# A fitted model's guesses for known or invented materials

With ML-r2SCAN+rVV10, we obtain for 66.7ZrO₂–10.1Sc₂O₃–8.9B₂O₃–14.3MgO glass (mol%) (remark: a learned potential made the glass) a mass density of 4.64 g/cm³.
With ML-r2SCAN+rVV10, we obtain for amorphous Si45La34Ba21 oxide (remark: a learned potential made the glass) a mass density of 4.66 g/cm³.
With ML-r2SCAN+rVV10, we obtain for 54SiO₂–33PbO–13MgO glass (mol%) (remark: a learned potential made the glass) a mass density of 4.75 g/cm³.
With ML-DFT (r2SCAN), we obtain for glassy Ti₃₇Ba₄₁Mo₂₂ (remark: a learned potential made the glass) a mass density of 4.77 g/cm³.
Calculations on Ge₄₅Si₁₀S₄₅ glass with ML-r2SCAN+rVV10 (remark: a learned potential made the glass) yield a mass density of 3.45 g/cm³.
With ML-r2SCAN+rVV10, we obtain for Al₀.₃₉Si₀.₃₁Hf₀.₂₂Zr₀.₀₈O₁.₆₂₂N₀.₁₂₂ glass (remark: a learned potential made the glass) a mass density of 4.67 g/cm³.
Calculations on amorphous Y96Ca4 oxynitride with 19% N with ML-r2SCAN+rVV10 (remark: a learned potential made the glass) yield a mass density of 4.96 g/cm³.
With ML-r2SCAN+rVV10, we obtain for amorphous Si79Zr11Al10 oxide (remark: a learned potential made the glass) a mass density of 2.54 g/cm³.
Calculations on 47.3ZnO–21.4In₂O₃–20.6Al₂O₃–10.7Ga₂O₃ glass (mol%) with ML-r2SCAN+rVV10 (remark: a learned potential made the glass) yield a mass density of 5.26 g/cm³.
Calculations on 35.1Nb₂O₅–58.1TiO₂–6.8SiO₂ glass (mol%) with ML-r2SCAN+rVV10 (remark: a learned potential made the glass) yield a mass density of 4.11 g/cm³.
With ML-r2SCAN+rVV10, we obtain for 90.4ZrO₂–6.4Ta₂O₅–3.2GeO₂ glass (mol%) (remark: a learned potential made the glass) a mass density of 5.87 g/cm³.
With ML-r2SCAN+rVV10, we obtain for Ge₃₁As₁₂Te₅₇ glass (remark: a learned potential made the glass) a mass density of 5.34 g/cm³.